| Formula | Method | Remark | Work of separation [J/m²] |
|---|---|---|---|
| tetragonal Sn(110)/α-NdB₃O₆(101̄) | ML-r2SCAN+rVV10 | this method failed a lab check | 0.4 |
| orthorhombic NiSi(111)/trigonal SnSe₂(0001) | ML-r2SCAN+rVV10 | this method failed a lab check | 1.5 |
| tetragonal Sr₄As₂O(001)/cubic TaN(100) | ML-r2SCAN+rVV10 | this method failed a lab check | 1.0 |
| cubic GaAs(110)/hexagonal GaS(0001) | ML-r2SCAN+rVV10 | this method failed a lab check | 0.2 |
| hexagonal Mg(101̄0)/hexagonal MoP(101̄0) | ML-r2SCAN+rVV10 | this method failed a lab check | 2.1 |
| β-Li₃Sb(100)/orthorhombic Fe₃Al₂Si₄(010) | ML-r2SCAN+rVV10 | this method failed a lab check | 1.8 |
| D0a Cu₃Al(100)/hexagonal Nd₂O₃(0001) | ML-r2SCAN+rVV10 | this method failed a lab check | 1.1 |
| cubic SrCl₂(111)/D019 Ti₃Al(101̄0) | ML-r2SCAN+rVV10 | this method failed a lab check | 1.0 |
| P-3m1 Ge2As2Te5(0001) on Pnma NdScO3(101) | ML-r2SCAN+rVV10 | this method failed a lab check | 0.5 |
| cubic ScB₁₂(100)/Co2Si-type Ni₂Ge(100) | ML-r2SCAN+rVV10 | this method failed a lab check | 3.6 |
| pyrochlore Bi₂Ir₂O₇(100)/hexagonal Ti(101̄1) | ML-r2SCAN+rVV10 | this method failed a lab check | 6.4 |
| tetragonal LiOH(001)/cubic RbH(100) | ML-r2SCAN+rVV10 | this method failed a lab check | 0.3 |
| trigonal MgCl₂(0001)/monoclinic HfZrO₄(001) [ferroelectric hafnia (100)] | ML-r2SCAN+rVV10 | this method failed a lab check | 0.3 |
| rhombohedral Sb(0001)/cubic SrTiO₃(100) | ML-r2SCAN+rVV10 | this method failed a lab check | 0.4 |
| P63mc CdS(10-10) on Pnnm RuSb2(010), fit 3 | ML-r2SCAN+rVV10 | this method failed a lab check | 0.6 |
| R-3 Pd20Te7(10-11) on P63/mmc Ti3Al(20-21) | ML-r2SCAN+rVV10 | this method failed a lab check | 4.0 |
| CaFe2O4-type SrY₂O₄(100)/rhombohedral Sb₂Te₃(0001) | ML-r2SCAN+rVV10 | this method failed a lab check | 0.3 |
| cubic PbS(100)/cubic BaS(100) | ML-r2SCAN+rVV10 | this method failed a lab check | 0.6 |
| cubic ScAs(100)/tetragonal MgF₂(100) | ML-r2SCAN+rVV10 | this method failed a lab check | 0.6 |
| cubic PbTe(111)/α-W(110) | ML-r2SCAN+rVV10 | this method failed a lab check | 2.0 |
| cubic LuPd(110)/high-temperature BaGeO₃(001) | ML-r2SCAN+rVV10 | this method failed a lab check | 1.1 |
| I41/amd MoB(001) on C2/c Y2SiO5(10-1) | ML-r2SCAN+rVV10 | this method failed a lab check | 1.1 |
| trigonal CaMg₂N₂(0001)/cubic ZnS(111)A, fit 2 | ML-r2SCAN+rVV10 | this method failed a lab check | 1.2 |
| cubic LuRh₂(100)/orthorhombic perovskite YScO₃(100) | ML-r2SCAN+rVV10 | this method failed a lab check | 2.2 |
| P-6m2 WC(10-11) on Immm K2PtS2(011) | ML-r2SCAN+rVV10 | this method failed a lab check | 1.3 |
| orthorhombic ScGe₂(010)/hexagonal ZrNi₃(101̄0) | ML-r2SCAN+rVV10 | this method failed a lab check | 4.1 |
| Fm-3m Ag(100) on Pnnm NiSb2(101) | ML-r2SCAN+rVV10 | this method failed a lab check | 1.6 |
| Fm-3m SnF3(100) on Fm-3m NaBr(100) | ML-r2SCAN+rVV10 | this method failed a lab check | 0.2 |
| CsCl-type TbMg(100)/rhombohedral Sb₂Te₃(0001) | ML-r2SCAN+rVV10 | this method failed a lab check | 2.7 |
| NaCl-type NdN(100)/tetragonal ZnGeAs₂(110) | ML-r2SCAN+rVV10 | this method failed a lab check | 0.9 |
| hexagonal Li₃As(0001)/tetragonal Hf₂Ge(112) | ML-r2SCAN+rVV10 | this method failed a lab check | 1.7 |
| monoclinic As₂Te₃(001)/tetragonal SnO₂(100) | ML-r2SCAN+rVV10 | this method failed a lab check | 0.4 |